Estimated by a model fitted to DFT

compound, method, remark, work of separation [J/m²]
C2/c Cu6Sn5(001) on Pnma GeS(001), ML-estimated r²SCAN+rVV10, this method failed a lab check: work of separation, 0.79